Predictions of a model fitted to DFT for possibly hypothetical materials (not simulated directly)

We ran ML-r2SCAN+rVV10 on Sr<sub>12</sub>Sb<sub>3</sub>P<sub>2</sub>NO<sub>3</sub> (Pmn2<sub>1</sub>) (at T = 300 K) and found that its k<sub>L</sub> (no isotope scattering) is 1.2 W/mK.
When K<sub>5</sub>Na<sub>2</sub>LiSi<sub>8</sub> (Pbca) is calculated with ML-DFT (r2SCAN), the hole effective mass is 2.9 m_0.
We ran ML-HSE06+D3 on Mg<sub>5</sub>SeS<sub>4</sub> (R3m) and found that its estimated energy band gap is 3.6 eV.
When InHf2S4 (Cmcm) is calculated with ML-DFT (r2SCAN), the room-temperature resistivity is 139 μΩ-cm.
When the rock-salt ErAs(100)/orthorhombic AlGaN<sub>2</sub>(010) [wurtzite (10-10)] interface, fit 3 is calculated with ML-r2SCAN+rVV10 with HSE06 band edges (remark: this method failed a lab check; 4f levels left out), the n-type Schottky barrier is 2.0 eV.
We ran ML-r2SCAN+rVV10 on amorphous La58Al22Ba20 oxide (remark: a learned potential made the glass) and found that its density (d) is 5.5 g/cm3.
When BaTiV<sub>2</sub>Pd<sub>3</sub>N<sub>2</sub> (Cmmm) is calculated with ML-DFT (r2SCAN), the formation energy per atom is -0.9 eV per atom.
When TlNi(SO<sub>4</sub>)<sub>2</sub> (C2/m) is calculated with ML-r2SCAN+U, the plasma energy ħω_p is 1.1 eV.
We ran ML-DFT (r2SCAN) on Nb<sub>7</sub>Bi<sub>2</sub>Mo<sub>2</sub> (10-1) (C2/m) and found that its WF is 3.9 eV.
When amorphous Si<sub>0.94</sub>Ta<sub>0.06</sub>O<sub>0.14</sub>N<sub>1.26</sub> is calculated with ML-r2SCAN with HSE06's shift (remark: a learned potential made the glass; this method failed a lab check), the estimated optical band gap E<sub>g</sub> from the Tauc plot is 3.8 eV.
When Pd<sub>2</sub>AuF<sub>11</sub> (Ibam) is calculated with ML-r2SCAN+rVV10, the electron effective mass is 7 m_0.
We ran ML-HSE06 + spin-orbit coupling on In0.0625Al0.8125Ga0.125As0.9375Sb0.0625/Al0.8125Ga0.1875As on InP0.875Sb0.125(110) (remark: this method failed a lab check) and found that its barrier height for electrons going from In<sub>0.0625</sub>Al<sub>0.8125</sub>Ga<sub>0.125</sub>As<sub>0.9375</sub>Sb<sub>0.0625</sub> to Al<sub>0.8125</sub>Ga<sub>0.1875</sub>As is 0.0 eV.
We ran ML-r2SCAN+rVV10 on Sn<sub>3</sub>MgBi<sub>5</sub> (30-34) (P6<sub>3</sub>/mcm) and found that its WF is 4.1 eV.
When CaSc<sub>4</sub>B<sub>4</sub> (001) (P4<sub>2</sub>/nmc) is calculated with ML-DFT (r2SCAN), the surface energy σ is 0.7 J/m2.
We ran ML-DFT (r2SCAN) on largely disordered Rh<sub>3</sub>Zr in contact with HfSiO<sub>4</sub>, interfacial oxygen 4.5 nm⁻² (remark: a learned potential made the glass; this method failed a lab check) and found that its Φ<sub>m</sub>,eff is 5.0 eV.
We ran ML-r2SCAN+U on Mn<sub>2</sub>O<sub>3</sub>I (Pnma) and found that its bulk modulus B<sub>0</sub> is 73 GPa.